# Estimates from a network trained on simulations for real and hypothetical materials

We ran ML-r²SCAN+rVV10 on P63mc AlN(10-10) on P-3m1 HfS2(0001) (remark: this method failed a lab check) and found that its separation work is 0.49 J/m^2.
We ran ML-HSE06 with spin–orbit coupling on the SiGe (18.75% Ge)/Zn0.9375Mg0.0625S0.125Se0.875 heterojunction, (110) orientation, at the in-plane lattice constant of GaAs (remark: this method failed a lab check) and found that its conduction band offset E_c(Zn0.9375Mg0.0625S0.125Se0.875) − E_c(Si0.8125Ge0.1875) is 0.26 eV.
When V_{Cu}[0] in Pt4Cu5Si [P-1] (Cu-rich conditions) is calculated with ML-r2SCAN, the formation energy E_f is 0.87 eV.
We ran ML-r²SCAN+rVV10 with HSE06 band edges on the Bi(0001)–antimonene monolayer interface (remark: this method failed a lab check) and found that its n-type Schottky barrier height is 0.56 eV.